Machine-learning estimates, not calculations

crystal; space group; case; theory; remark; result
3C-carborundum; F-43m; C-site vanadium next to a Na interstitial defect; surrogate HSE06; shallow levels aren't counted; E(+1/+2) - E_VBM 1.37 eV
wurtzite BeO; P63mc; Fe on Be's site next to interstitial H; ML-HSE06; shallow levels aren't counted; E_CBM - E(-1/+1) 4.4 eV
alpha-aluminium oxide; -; Mn–Sc defect pair (Mn_Al–Sc_Al); surrogate HSE06; shallow levels aren't counted; E(-2/-1) - E_VBM 7.33 eV
gallium mononitride; -; B–B defect pair (B_Ga–B_Ga); ML-HSE06; shallow levels aren't counted; E(0/+1) - E_VBM 0.6 eV
monoclinic HfO2; P21/c; Ba on Hf's site next to interstitial Be; surrogate HSE06; -; pairing energy (Ba_Hf^0 + Be_i^+2 → (Ba_Hf–Be_i)^+2, > 0 is attractive) 0.41 eV
wurtzite AlN; P63mc; B on Al's site next to Cl on N's site; estimated HSE06; -; pairing energy (p-type limit, EF = Ev, > 0 is attractive) 0.69 eV
diamond cubic Si; Fd-3m; As on Si's site next to B on Si's site; ML-HSE06; -; pairing energy (n-type limit, EF = Ec, > 0 is attractive) 0.37 eV
hafnium(IV) silicate; I41/amd; N–W defect pair (N_O–W_Si); ML-predicted HSE06; -; pairing energy (N_O^-1 + W_Si^+2 → (N_O–W_Si)^+1, > 0 is attractive) 2.21 eV